Approximate values from a learned model for possibly hypothetical materials.

Compound	Functional	Remark	Shift in threshold voltage [V]
a-SiO₂/a-HfO₂ interface with SrO_x interlayer	ML-r2SCAN	a learned potential made the glass; this method failed a lab check; the HfO2 is largely crystalline	-1.148
amorphous SiO₂/HfO₂ stack with an oxide layer whose cations are 75% praseodymium and 25% polonium	ML-r2SCAN	a learned potential made the glass; this method failed a lab check; the HfO2 is largely crystalline	-0.790